Within ML-r2SCAN+rVV10, Zn(0001) on In2O3(11−20) (corundum structure) (remark: this method failed a lab check) is found to have a work of separation of 0.95 J/m². Within ML-r2SCAN+rVV10, the V(110)–V-terminated VB2(0001) (aluminium diboride type) interface (remark: this method failed a lab check) is found to have a work of separation of 5.68 J/m². Within ML-HSE06 + spin-orbit coupling, the interface of Al0.75Ga0.25As0.5625P0.4375 with GaAs0.5625P0.4375, strained to GaP (110) (remark: this method failed a lab check) is found to have an electron barrier from the first layer into the second of 0.40 eV. Within ML-r2SCAN+rVV10, K2BO2(OH) (Pnma) is found to have a hole mass of 4.5 m_e.